| Crystal | Symmetry | Case | Method | Remark | Result |
|---|---|---|---|---|---|
| amorphous Bi63Zr37 oxide | - | - | ML-r2SCAN+rVV10 | a learned potential made the glass | elastic modulus (E) 65 GPa |
| C11B4O3S2 | P21 | - | ML-r2SCAN+rVV10 | - | electron band mass 1.19 mₑ |
| Al0.4375Ga0.5625As/Al0.25Ga0.75Sb on GaAs(001) | - | - | ML-HSE06 + spin-orbit coupling | this method failed a lab check | barrier height for electrons going from Al₀.₄₃₇₅Ga₀.₅₆₂₅As to Al₀.₂₅Ga₀.₇₅Sb -0.21 eV |
| monoclinic Ac₂La₃Sb₃As₂O₁₅ | Cm | - | ML-r2SCAN+U | without LO-TO splitting | highest phonon wavenumber at q = 0 (without LO–TO splitting) 777 cm^-1 |
| cubic Mn₃AsC | Pm3̄m | - | ML-DFT-r2SCAN | - | ΔHf -0.12 eV atom⁻¹ |
| film of orthorhombic TiGe₂(010) on tetragonal ZrH₂(101) | - | - | ML-r2SCAN+rVV10 | this method failed a lab check | separation work 1.97 J/m² |
| trigonal Na₆HfGa₁₂O₂₃ | P3̄1m | T/K = 300 | ML-r2SCAN+rVV10 | - | isotopically pure lattice thermal conductivity 4.3 W/mK |
| rhombohedral BaSi₃P₁₂Ru₁₃ | R3̄m | - | ML-DFT-r2SCAN | - | plasma frequency 2.51 eV |
| tetragonal Pd₄PbCa₃ | I4/mcm | (103) slab | ML-r2SCAN+rVV10 | - | work function φ 3.14 eV |
| amorphous Ge46Sb34Te20 | - | - | ML-r2SCAN with HSE06's shift | a learned potential made the glass; this method failed a lab check | estimated Tauc bandgap Eg 0.27 eV |
| monoclinic Cd₂CuTeS₂O₉ | C2 | - | ML-DD-r2SCANH with spin-orbit coupling | - | estimated energy gap 4.48 eV |
| tetragonal ZnIn₂SnP₄ | I4̄ | (100) slab, from the bulk band edges | ML-DFT-HSE06 | - | valence band maximum below the vacuum level 5.55 eV |
| L21 Co₂FeAl(111) on a monoclinic Cu₂SiS₃(010) substrate, coincidence cell 2 | - | - | ML-r2SCAN+rVV10 with HSE06 band edges | this method failed a lab check | Ec − EF at the interface 1.46 eV |
| In12GaBi3 | P4/mmm | (001) surface | ML-RPBE | - | hydrogen adsorption energy calculated with the RPBE functional 0.57 eV |
| cubic GaP(110) on top of orthorhombic Ag₂GeS₃(010) | - | - | ML-r2SCAN+rVV10 with HSE06 band edges | - | barrier height for holes going from GaP to Ag₂GeS₃ 0.16 eV |
| AlN(0001)–Be₄B interface | - | - | ML-r2SCAN with HSE06 band edges | this method failed a lab check | Ec − EF at the interface 2.57 eV |